formula; space group; functional; hole polaron binding energy [meV]
Ca₂CdP₂; Cmc2₁, no. 36; ML-r2SCAN; 31
TaNb2N3O3; P63; ML-r2SCAN; 148
RbCu₃S₂; C2/m, no. 12; ML-r2SCAN; 44
YAgTeS; P1, no. 1; ML-r2SCAN+rVV10 and r2SCAN; 26
BaNa₃SrMgP₅; P2₁2₁2, no. 18; ML-r2SCAN; 38
CuYSeS; C2/m, no. 12; ML-r2SCAN; 29
MgZn₂Se₂S; Cmc2₁, no. 36; ML-r2SCAN+rVV10 and r2SCAN; 49
BaAg2HfS4; I222; ML-r2SCAN+rVV10 and r2SCAN; 32
Zn₄OSeS₂; I4̄2m, no. 121; ML-r2SCAN+rVV10 and r2SCAN; 51
KHgTiO₃; C2/c, no. 15; ML-r2SCAN+rVV10 and r2SCAN; 188
Ba₄Er₂Sn₂TeO₈; Ama2, no. 40; ML-r2SCAN; 125
Ba₂CaP₂; Cmc2₁, no. 36; ML-r2SCAN+rVV10 and r2SCAN; 54
Cs3Rb3Ga2S6; P21; ML-r2SCAN; 154
LiHgN; F4̄3m, no. 216; ML-r2SCAN; 30
B₆N; R3̄m, no. 166; ML-r2SCAN; 11
Dy₃AsO₇; C222₁, no. 20; ML-r2SCAN; 265